Nominal ML-estimated stiffness coefficient C11 of Ge0.7Si0.3O2: 90 GPa